Estimates, from a fitted model

Columns: ML-estimated band-gap energy [eV]; ML-estimated total thermal conductivity [W/(m K)]; ML-estimated volume per atom [Å^3]; ML-estimated Debye θ [kelvins]; ML-estimated compression modulus [GPa]
GaSb0.26As0.74 0.9 11.9 24 320 68
Zn2ZrO4 4.3 4.20 11.7 480 160
SrY3Sn2Bi3Se7 0.69 0.70 28 200 47
Sn0.83V0.17S2 1.6 1.94 23 240 32
LiN2.85O0.15 4.5 2.70 11.1 390 21
Mg2Ge0.34Si0.66 0.75 3.99 21 530 54
Hg2Re2Cl7 2.2 0.86 26 120 18
Ba0.95V0.05B2F8 5.7 1.73 12.9 290 30
Cu1.85Zn0.66Cd0.44Sn0.98Ge0.02S4.1 1.4 2.73 21 290 69
Lu0.4Ho0.6VO4 (#141) 3.7 6.8 13.1 410 140
SmSiTe3 1.0 0.81 32 180 32
Ba2Sb2S1.5Se1.5O2 1.8 0.85 25 210 37
Na4ZrOsO6 1.2 2.59 12.0 400 80
GaGeSb3Zn 0.51 4.61 28 260 57
Cu4Sb2I2.85F0.15 1.4 0.86 26 160 30
Li2Te0.95V0.05O3 3.3 1.90 12.8 360 41
CdSnAg2S4 1.8 0.97 24 200 51
Cd0.08Zn0.92Se 2.5 5.9 23 270 63
CuTi0.81Sn1.19S4 0.59 0.94 19.9 280 59
Rb2Ge(AsSe3)2 1.6 0.68 30 160 17
Sn0.99SePb0.01 0.9 1.45 27 190 33
Rb2TeF6 5.0 0.81 18.1 190 19
GaLa3Se6 1.7 0.97 27 230 61
SrLa2Zr3O10 5.1 1.67 14.2 500 150